* Be(0001) deposited on YF3(001): ML-r2SCAN+rVV10 with HSE06 band edges Schottky barrier to the conduction band 4.17 eV